Machine-learning estimates, not calculations

ML-estimated r2SCAN+rVV10 run on Pt(111) in contact with NiSi(111) (MnP type) (remark: this method has passed no lab check, and failed one on pairs that react) finished: interfacial cleavage energy = 4.1 J m-2
ML-estimated r2SCAN+rVV10 run on cubic Fe(100) deposited on hexagonal Sr(0001) finished: work of separation (WoS) = 1.6 J m-2
ML-estimated r2SCAN+rVV10 run on Pm-3m ScAl3(100) on Pm-3m Ba3SnO(100) finished: work of separation (WoS) = 1.4 J m-2
ML-estimated r2SCAN+rVV10 run on rutile IrO2(100) deposited on tetragonal CrO2(110) finished: work of separation (WoS) = 1.2 J m-2
ML-estimated r2SCAN+rVV10 run on L10 MnPt(101) deposited on fcc Cu(110) finished: work of separation (WoS) = 3 J m-2
ML-estimated r2SCAN+rVV10 run on D8m V5Si3(100) deposited on hcp Os(10-11) finished: work of separation (WoS) = 5.9 J m-2
ML-estimated r2SCAN+rVV10 run on B2 HoMg(100) deposited on cubic KMgF3(110) (remark: this method failed a lab check: work of separation) finished: work of separation (WoS) = 1 J m-2
ML-estimated r2SCAN+rVV10 run on Re(0001) on Ta2C(01−12) (anti-CdI2 structure) (remark: this method has passed no lab check, and failed one on pairs that react) finished: interfacial cleavage energy = 4.4 J m-2
ML-estimated r2SCAN+rVV10 run on V(110) on Sn-ended CaSnO3(010) (orthorhombic perovskite structure) (remark: this method failed a lab check: a work of adhesion's change between two substrates) finished: interfacial cleavage energy = 4.7 J m-2
ML-estimated r2SCAN+rVV10 run on P63/mmc Hf(10-11) on R-3m Al4C3(0001) (remark: this method failed a lab check: work of separation) finished: work of separation (WoS) = 2.7 J m-2
ML-estimated r2SCAN+rVV10 run on cubic LaSn3(110) deposited on hexagonal Sc5Ge3(10-10) finished: work of separation (WoS) = 2.1 J m-2
ML-estimated r2SCAN+rVV10 run on I4/mmm HfH2(101) on Pnma ZrGe(110) finished: work of separation (WoS) = 1.9 J m-2
ML-estimated r2SCAN+rVV10 run on Pnma HfSi(001) on P4/mmm TiAl(110) finished: work of separation (WoS) = 2.6 J m-2
ML-estimated r2SCAN+rVV10 run on P-3m1 Ba5Nb4O15(0001) on P-3m1 Ba5Ta4O15(0001) finished: work of separation (WoS) = 1.7 J m-2
ML-estimated r2SCAN+rVV10 run on cubic YN(100) deposited on trigonal MgAl2C2(0001) finished: work of separation (WoS) = 1.1 J m-2
ML-estimated r2SCAN+rVV10 run on V(110) in contact with RuB2(110) (ruthenium diboride type) (remark: this method has passed no lab check, and failed one on pairs that react) finished: interfacial cleavage energy = 5.4 J m-2
ML-estimated r2SCAN+rVV10 run on cubic Yb(111) deposited on α-W(111) finished: work of separation (WoS) = 2.7 J m-2
ML-estimated r2SCAN+rVV10 run on Fm-3m ThSe(100) on Pm-3m YPd3(100) finished: work of separation (WoS) = 2.9 J m-2
ML-estimated r2SCAN+rVV10 run on tetragonal Nb5Si3(101) deposited on cubic Rb2Se(111) (remark: this method failed a lab check: work of separation) finished: work of separation (WoS) = 0.8 J m-2
ML-estimated r2SCAN+rVV10 run on orthorhombic Rh2O3(100) deposited on rock-salt CdO(100) finished: work of separation (WoS) = 1.7 J m-2
ML-estimated r2SCAN+rVV10 run on face-centered cubic Ag(110) deposited on tetragonal AlInAs2(112) [zincblende (110)] (remark: this method failed a lab check: work of separation) finished: work of separation (WoS) = 1.2 J m-2
ML-estimated r2SCAN+rVV10 run on Ce(111) in contact with NbC(110) (rock salt type) (remark: this method has passed no lab check, and failed one on pairs that react) finished: interfacial cleavage energy = 4.1 J m-2
ML-estimated r2SCAN+rVV10 run on cubic ZrRu(110) deposited on fcc Cu(110) finished: work of separation (WoS) = 3.5 J m-2
ML-estimated r2SCAN+rVV10 run on cubic BaNbO3(110) deposited on cubic SrHg(100) finished: work of separation (WoS) = 1.2 J m-2